Values estimated by a neural network (not simulated directly).

Q: What does ML-r²SCAN+rVV10 give for LaZn4CoAu in Cmmm?
A: The mean linear thermal expansion at 300 K is 14.6 ppm/K.